Estimated by a model fitted to DFT

Q: What does ML-estimated HSE give for the Al–O complex (Al_Ga–O_As) in CuAu-I ordered GaInAs₂ (space group P4̄m2) (ordered mixed crystal)?
A: The pair binding energy (positive if bound) for neutral defects is 0.36 eV.

Task: estimate the estimated HSE result for B on Si's site next to interstitial N in α-quartz SiO2 (space group P3221).
Answer: pair binding energy (positive if bound) for (B_Si-Nᵢ)⁺² formed from B_Si⁰ + Nᵢ⁺² 2.66 eV

Q: What does surrogate HSE give for the Na–O complex (Na_Al–O_Al) in corundum (Al₂O₃)?
A: The pair binding energy (positive if bound) for (Na_Al-O_Al)⁻⁵ formed from Na_Al⁻² + O_Al⁻³ is -0.87 eV.

Task: estimate the estimated HSE result for the In–W complex (In_C–W_C) in 4H-SiC (space group P6₃mc).
Answer: pair binding energy (positive if bound) for neutral defects 1.59 eV